Properties predicted by machine learning for known or invented materials (not first-principles results).

Calculations on TmMgGaPt intermetallic [Cm] with ML-r²SCAN, quasi-harmonic to first order yield an average linear CTE at 300 K (r2SCAN) of 12.3 ppm/K.
Calculations on BaIr<sub>4</sub>Sn<sub>12</sub> intermetallic [Im-3] with ML-HSE06 yield an estimated energy gap of 0.00 eV.